Learned estimates of DFT results for materials that may not exist (not calculations):

ScCdSe2Br in Pnma by ML-r2SCAN+rVV10 => mean electron mass 1.27 electron masses
Na3Sr8AgRh4Cl32 in P21212 by ML-r2SCAN+rVV10 => mean electron mass 6.2 electron masses
Ag2VO3(OH) in P21 by ML-r²SCAN => mean electron mass 3.1 electron masses
Rb5Hf2NpF18 in P21212 by ML-r²SCAN => mean electron mass 41 electron masses
PbSnO4 in P2/c by ML-r²SCAN => mean electron mass 0.168 electron masses
Li3Y2LuSe6 in C2/m by ML-r²SCAN => mean electron mass 0.48 electron masses
Cu4Mo5O17 in P-1 by ML-r²SCAN => mean electron mass 4.6 electron masses
CuKAsS in R3m by ML-HSE06 + SOC => mean electron mass 0.39 electron masses
Cs4HfZrTe6 in I-4m2 by ML-r2SCAN+rVV10 => mean electron mass 1.04 electron masses
SrSeBr in C2/m by ML-r2SCAN+rVV10 => mean electron mass 1.05 electron masses
Mg2Zn4Cl9F3 in P-3m1 by ML-r2SCAN+U => mean electron mass 0.45 electron masses
Li2AlGa3Ag2Se8 in I-4 by ML-r²SCAN => mean electron mass 0.208 electron masses
KLiZn2H6 in C2/c by ML-r²SCAN => mean electron mass 0.60 electron masses
KAlSb2SeS6 in C2 by ML-r2SCAN+rVV10 => mean electron mass 0.87 electron masses
Sr2MgTi3O9 in P21/c by ML-r²SCAN => mean electron mass 2.47 electron masses
RbH2ICl8 in P-1 by ML-r2SCAN+rVV10 => mean electron mass 2.73 electron masses
FrKNaP in P21/m by ML-r2SCAN+rVV10 => mean electron mass 0.176 electron masses
KNaZrBr6 in I4/mmm by ML-r2SCAN+rVV10 => mean electron mass 4.3 electron masses
IrAsF6·5H2O in C2 by ML-r2SCAN+U+rVV10 => mean electron mass 0.96 electron masses
MgCuGe2O6 in P21/c by ML-r²SCAN => mean electron mass 16.2 electron masses
KInHBr7 in P3 by ML-r2SCAN+rVV10 => mean electron mass 1.60 electron masses
O6H8CuIN2 in P21/c by ML-r2SCAN+rVV10 => mean electron mass 15.7 electron masses
Rb6PdGe4Cl24 in C2/m by ML-r2SCAN+rVV10 => mean electron mass 7.3 electron masses
SrGa4O7 in P63/m by ML-r2SCAN+U => mean electron mass 0.32 electron masses